Rough figures, taken from calculations and perturbed at random.

With the approximate HSE06 with spin–orbit coupling functional, the E_seg relative to the bulk for B substituting for Si in plane 4 (site 1, 4 Si neighbors) at the a-Co0.50Si0.50/Si interface, sample 3 works out to -0.63 eV.
Estimated conduction band lineup (film measured from the substrate) for an orthorhombic barium titanate (010)/orthorhombic molybdenum trioxide (100) stack (approximate r2SCAN+rVV10 with HSE06 band edges): about 2.2 eV.
We report the approximate HSE06 E_bind (neutral defects, positive if bound) for a defect pair of a substitutional fluorine impurity at the oxygen site and a substitutional silicon impurity at the zirconium site in monoclinic zirconium(IV) oxide as about 0.8 eV.
If you need the (-/3-) defect level below the bottom of the conduction band for a defect pair of an interstitial hydrogen atom and the oxygen self-interstitial in hafnium zirconate (Pc, an ordered alloy), approximate HSE06 gives 1.62 eV.
